Machine-learning estimates, not calculations

{"formula": "P63/mmc Sr(0001) on Fd-3m LaNi2(100)", "xc": "surrogate r²SCAN+rVV10", "work of separation [J/m²]": 1.55}
{"formula": "F-43m CdTe(100) on R-3m AgScO2(01-12)", "xc": "surrogate r²SCAN+rVV10", "work of separation [J/m²]": 0.62}
{"formula": "tetragonal Cu₂HgSiTe₄ (110) covered by tetragonal SrMoO₄ (112)", "xc": "surrogate r²SCAN+rVV10", "work of separation [J/m²]": 0.37}
{"formula": "orthorhombic Nb₂B₃ (010) covered by β-WP₂ (010)", "xc": "surrogate r²SCAN+rVV10", "work of separation [J/m²]": 3.43}
{"formula": "hexagonal Ta₂GaC (0001) covered by L12 NbIr₃ (111)", "xc": "surrogate r²SCAN+rVV10", "work of separation [J/m²]": 5.94}
{"formula": "triclinic CaGe₂O₅ (010) covered by cubic TbHg (111)", "xc": "surrogate r²SCAN+rVV10", "remark": "this method failed a lab check: work of separation", "work of separation [J/m²]": 2.45}
{"formula": "R-3m Sb(0001) on Pnma Ni2Ge(001)", "xc": "surrogate r²SCAN+rVV10", "work of separation [J/m²]": 1.67}
{"formula": "rhombohedral NdAlO₃ (0001) covered by L12 NbRh₃ (111)", "xc": "surrogate r²SCAN+rVV10", "remark": "this method failed a lab check: work of separation", "work of separation [J/m²]": 1.66}
{"formula": "trigonal SrZn₂As₂ (0001) covered by hexagonal NbN (101̄0)", "xc": "surrogate r²SCAN+rVV10", "remark": "this method failed a lab check: work of separation", "work of separation [J/m²]": 0.78}
{"formula": "cubic CdTe (100) covered by tetragonal TiAl (001)", "xc": "surrogate r²SCAN+rVV10", "remark": "this method failed a lab check: work of separation", "work of separation [J/m²]": 2.63}
{"formula": "P4/mbm Nb3Si2(100) on I4/mmm RbAgO(110)", "xc": "surrogate r²SCAN+rVV10", "remark": "this method failed a lab check: work of separation", "work of separation [J/m²]": 1.75}
{"formula": "Pt(001) on LaB6(111) (calcium hexaboride structure)", "xc": "surrogate r²SCAN+rVV10", "remark": "this method has passed no lab check, and failed one on pairs that react", "work of separation [J/m²]": 3.24}